ML estimates for real and hypothetical materials

Compound; Space group; Theory; Result
Rh3Tl2Te6; C2/m; ML-r2SCAN+rVV10; Im ε_inter at ħω = 1.5 eV 18.8
La2RuPd3In2; P3m1; ML-r²SCAN; intensity reflection coefficient at 633 nm 53.5 %